Estimates for ideal, clean interfaces

estimated r2SCAN+rVV10 gives Im-3m K(100) on Pnma NaMgF3(010) (remark: this method failed a lab check: work of separation) a work of separation of 0.33 J m⁻².